Machine-learning estimates, not calculations

Crystal & Symmetry & Case & Method & Remark & Result \\
\hline
m-ZrO₂ & - & Nb dopant on a Zr site paired with vanadium in an interstitial position & ML-predicted HSE06 hybrid DFT & shallow levels aren't counted & (4+/3+) transition level above the valence band 2.2 eV \\
diamond cubic Si & - & complex of the F-on-Si substitution and a single Mn interstitial at nearest-neighbour separation & ML-HSE06 & shallow levels aren't counted & +1/0 thermodynamic level (from VBM) 0.55 eV \\
w-AlN & - & V_Al-N_i pair & ML-HSE06 & shallow levels aren't counted & -3/-4 thermodynamic level (from VBM) 4.79 eV \\
wurtzite GaN & P63mc & K_i defect directly beside an extra Co atom between lattice sites & estimated HSE06 & shallow levels aren't counted & thermodynamic charge transition level (+2/0) from the valence band 3.11 eV \\
alpha-Al2O3 & - & one N atom in an interstitial position and one B atom in place of a host Al atom on neighbouring sites & ML-HSE06 & shallow levels aren't counted & ε(0/-1) above the valence band maximum 3.62 eV \\
2H-MoS2 & P63/mmc & chromium interstitial beside a magnesium atom occupying a molybdenum site & ML-predicted HSE06 & shallow levels aren't counted & -1/-2 thermodynamic level (from VBM) 1.37 eV \\
InGaZnO4 & P2/m & O on Zn's site next to Re on In's site, an ordered alloy & ML-estimated HSE06 & shallow levels aren't counted & transition level above valence band (+1/0) 2.43 eV \\
rhombohedral perovskite LaAlO3 & - & Zn on the Al sublattice adjacent to a vacancy on the Al sublattice & estimated HSE06 & shallow levels aren't counted & transition level above valence band (+1/0) 0.79 eV \\
α-quartz SiO2 & - & Cu_i-H_i complex & surrogate HSE06 & shallow levels aren't counted & 0/-2 ionization level above the VBM 7.19 eV \\
HfZrO4 & Pc & Ga_Zr-Si_Zr pair, an ordered alloy & surrogate HSE06 & shallow levels aren't counted & ε(-1/-3) − E_V 5.19 eV \\
β-Si3N4 & - & Li on Si's site next to a vacancy of N & estimated HSE06 & shallow levels aren't counted & transition level for 0/-2 relative to the VBM 1.83 eV \\
4H-SiC & P63mc & Ba_C-N_C complex & ML-estimated HSE06 & shallow levels aren't counted & +3/+2 level relative to the VBM 0.52 eV \\
ZB indium monophosphide & - & vanadium in an interstitial position neighboring an O atom occupying a P lattice site & estimated HSE06 & shallow levels aren't counted & (2+/3+) level relative to the valence band maximum 0.19 eV \\
β-Ga2O3 & C2/m & Mo on the Ga site next to Sr in place of one Ga atom & surrogate HSE06 & shallow levels aren't counted & transition level above valence band (+1/0) 2.42 eV \\
cubic BN & - & lithium substituting for boron next to rhenium substituting for boron & ML-predicted HSE06 & shallow levels aren't counted & transition level above valence band (0/-1) 3.78 eV \\
zinc-blende GaAs & - & Ni atom at an interstitial site beside Mn on the Ga site & ML-HSE06 & shallow levels aren't counted & 0/-1 thermodynamic level (from VBM) 0.56 eV \\
A-La2O3 & - & Ga atom occupying a La site next to a N_i interstitial & ML-predicted HSE06 & shallow levels aren't counted & +2/+1 ionization level above the VBM 2.11 eV \\
Si2N2O & Cmc21 & C-on-N substitution paired with the Cr interstitial at nearest-neighbour distance & ML-estimated HSE06 & shallow levels aren't counted & transition level above valence band (+2/+1) 0.26 eV \\
Ge-I & - & complex of Al substituting for Ge and an extra, interstitial Mn atom & surrogate HSE06 & shallow levels aren't counted & +1/0 thermodynamic level (from VBM) 0.53 eV \\
MgO & Fm-3m & Sr-on-Mg substitution next to one As atom in place of a host O atom & ML-HSE06 & shallow levels aren't counted & ε(+3/+2) referenced to the valence band edge 1.13 eV \\
HfO2 & Pca21 & complex of a Lu_Hf substitution and a Ni interstitial & ML-predicted HSE06 & shallow levels aren't counted & energy of the 0/-1 transition above the valence band top 3.44 eV \\
zinc-blende GaP & F-43m & complex of a single Se atom replacing P and a single Li interstitial at nearest-neighbour separation & ML-predicted HSE06 & shallow levels aren't counted & +2/0 charge-state transition energy above the VBM 2.1 eV \\
wurtzite ZnO & - & Be_Zn-N_O pair & estimated HSE06 & shallow levels aren't counted & energy of the +4/+3 transition above the valence band top 0.07 eV \\
bixbyite Sc2O3 & - & complex of B on the Sc sublattice and Ca substituting for Sc at nearest-neighbour separation & estimated HSE06 & shallow levels aren't counted & -1/-3 charge-state transition energy above the VBM 5.62 eV \\
HfSiO4 & I41/amd & single Mg atom replacing Hf and the Y-on-Si substitution on neighbouring sites & ML-predicted HSE06 & shallow levels aren't counted & thermodynamic charge transition level (+2/+1) from the valence band 0.06 eV \\
cubic Y2O3 & - & Sb replacing an Y atom next to a Ta atom occupying an Y site & ML-predicted HSE06 & shallow levels aren't counted & location of ε(0/-1) above the valence band edge 4.7 eV \\
fluorite CeO2 & - & interstitial C next to interstitial F & ML-estimated HSE06 & shallow levels aren't counted & (-1/-3) level measured from the valence band maximum 3.21 eV \\
litharge-type SnO & - & I_O-Be_i complex & ML-predicted HSE06 & shallow levels aren't counted & transition level for +3/+1 relative to the VBM 0.59 eV \\
bixbyite In2O3 & - & C-on-O substitution immediately neighbouring substitutional Cu on the In site & ML-HSE06 & shallow levels aren't counted & transition level above valence band (+4/+2) 1.76 eV \\
zinc-blende ZnSe & F-43m & one W atom in place of a host Zn atom paired with Si on the Zn sublattice at nearest-neighbour distance & surrogate HSE06 & shallow levels aren't counted & (+2/+1) level measured from the valence band maximum 1.67 eV \\
rutile SnO2 & - & substitutional Ca on the Sn sublattice next to a N_i interstitial & ML-predicted HSE06 & shallow levels aren't counted & ε(0/-1) − E_V 2.31 eV \\